Calculated results with some random noise added

{"formula": "baddeleyite-type hafnium dioxide", "case": "complex formed by Lu substituting for Hf and Sn substituting for Hf (Lu_Hf–Sn_Hf)", "xc": "approximate DFT-HSE06", "binding energy (positive if they attract) (Lu_Hf(-1) + Sn_Hf(0) → Lu_Hf–Sn_Hf(-1)) [eV]": 0.31}